Approximate values: calculated results with some random noise added.

Turning to Zn0.4375Cd0.5625Se/In0.25Ga0.75As0.25P0.25Sb0.5 on InP(110) (remark: this method failed a lab check: barrier for electrons), the approximate HSE06 with spin–orbit coupling electron barrier from the first layer into the second amounts to 0.26 eV.
The approximate HSE06 with spin–orbit coupling prediction for the electron barrier from the first layer into the second of the junction between InAs and InP0.5625As0.4375 on GaSb(001) is 0.7 eV.
Q: What is the approximate HSE06 with spin–orbit coupling electron barrier from the first layer into the second for the junction between In0.5Al0.0625Ga0.4375As0.875Sb0.125 and In0.75Al0.25P0.9375Sb0.0625 on InP(001)? A: about 0.7 eV.
Going by approximate dielectric-dependent hybrid with spin–orbit coupling, the electron barrier from the first layer into the second for the junction between Ag0.5K0.5SbO3 and KNb0.75Ta0.25O3 on K0.5Ag0.5SbO3(001) (remark: this method failed a lab check: barrier for electrons) should be about 1.4 eV.
Evaluating the electron barrier from the first layer into the second for the junction between GaAs and In0.0625Al0.9375P0.625Sb0.375 on GaAs(001) with approximate HSE06 with spin–orbit coupling gives 0.27 eV.
We report the approximate HSE06 with spin–orbit coupling electron barrier from the first layer into the second for Al0.75Ga0.25As0.75Sb0.25/Ge on Ge(110) (remark: this method failed a lab check: barrier for electrons) as 0.1 eV.
Approximate HSE06 with spin–orbit coupling predicts the electron barrier from the first layer into the second for the junction between Ga0.3125In0.6875As and GaSb0.5As0.5 on InAs0.25P0.75(001) to be 0.6 eV.
With exchange and correlation described by approximate HSE06 with spin–orbit coupling, the electron barrier from the first layer into the second for the junction between Si0.4375Ge0.4375Sn0.125 and Ge on Ge(001) is 0.1 eV.
Within approximate HSE06 with spin–orbit coupling, the electron barrier from the first layer into the second for the junction between InP and Al0.125In0.875As on InP(110) comes to about -0.34 eV.
According to approximate HSE06 with spin–orbit coupling, the electron barrier from the first layer into the second for In0.3125Al0.6875As/GaAs0.6875Sb0.3125 on InP(001) equals -0.62 eV.
Question: For GaAs/In0.3125Ga0.6875As on GaAs(001), what is the electron barrier from the first layer into the second in approximate HSE06 with spin–orbit coupling? Answer: about -0.2 eV.
With the approximate dielectric-dependent hybrid with spin–orbit coupling functional, the electron barrier from the first layer into the second for the junction between Ba0.5Pb0.5Hf0.5Ti0.5O3 and SrSnO3 on K0.5Na0.5NbO3(001) (remark: this method failed a lab check: barrier for electrons) works out to about -0.25 eV.
With approximate HSE06 with spin–orbit coupling, the electron barrier from the first layer into the second for the junction between GaSb and In0.4375Ga0.5625As0.375Sb0.625 on GaSb(001) is -0.18 eV.
Result for the junction between InP and In0.4375Al0.5625As0.625P0.375 on InP(001), approximate HSE06 with spin–orbit coupling level, electron barrier from the first layer into the second: 0.75 eV.
Based on approximate dielectric-dependent hybrid with spin–orbit coupling, the electron barrier from the first layer into the second for the junction between PbHfO3 and KTaO3 on KTaO3(001) (remark: this method failed a lab check: barrier for electrons) is estimated at -0.2 eV.
Approximate HSE06 with spin–orbit coupling | the junction between ZnTe0.9375S0.0625 and MgTe0.5S0.5 on ZnTe(001) | electron barrier from the first layer into the second | about 0.12 eV
